Machine-learning estimates, not calculations

Q: What does surrogate r2SCAN+rVV10 give for tetragonal chromium dioxide (100)/β-Mg2V2O7 (001) (remark: this method failed a lab check: work of separation)?
A: The work of separation per unit area is 1.2 J/m^2.

Task: estimate the surrogate r2SCAN+rVV10 result for hexagonal palladium silicide (10-10)/orthorhombic V3B4 (112).
Answer: work of separation per unit area 3.2 J/m^2

Q: What does surrogate r2SCAN+rVV10 give for Fm-3m Pd(100) on Pm-3m SrTl(110)?
A: The work of separation per unit area is 3.1 J/m^2.

Q: What does surrogate r2SCAN+rVV10 give for hexagonal tantalum diboride (10-11)/cubic ScNiBi (110) (remark: this method failed a lab check: work of separation)?
A: The work of separation per unit area is 2.3 J/m^2.

Task: estimate the surrogate r2SCAN+rVV10 result for pyrochlore bismuth ruthenate (110)/fcc gold (110).
Answer: work of separation per unit area 1.5 J/m^2

Q: What does surrogate r2SCAN+rVV10 give for fcc silver (111)/cubic scandium antimonide (100)?
A: The work of separation per unit area is 1.3 J/m^2.

Q: What does surrogate r2SCAN+rVV10 give for Pm-3m LaZn(100) on P4/nmm BiOF(001) (remark: this method failed a lab check: work of separation)?
A: The work of separation per unit area is 1.2 J/m^2.

Task: estimate the surrogate r2SCAN+rVV10 result for fluorite thorium dioxide (111)/orthorhombic OsAs2 (010).
Answer: work of separation per unit area 0.6 J/m^2